Learned estimates of DFT results for known or invented materials.

formula; symmetry; system; method; remark; result
CaSc2O4; C2/m; O vacancy; ML-DD-RSH-CAM; further charges may be stable; (+/0) level relative to the valence band maximum 5.18 eV
LiNiU2Te5; Cmc21; -; ML-r²SCAN; -; predicted electronic band gap 0.00 eV
Sr3MgGe2O8; P-3m1, #164; -; ML-HSE; -; predicted electronic band gap 5.63 eV
Ca4SeS3; R-3m, #166; -; ML-r2SCAN and r2SCAN+rVV10; -; εs 10.5
C4H12Br9NW3; P-3m1, #164; -; ML-r2SCAN+rVV10; -; enthalpy of formation -0.36 eV/atom
BaMg2FeH8 (10-10) surface; P-3m1, #164; from the bulk band edges; ML-r²SCAN; -; ionization energy 4.15 eV
Ac2TeSeO6F2; I4/m; -; ML-HSE; -; predicted electronic band gap 5.04 eV
monolayer PbI2 in contact with Pd (100); -; -; ML-r2SCAN+rVV10; -; unrelaxed W_sep 1.61 J m-2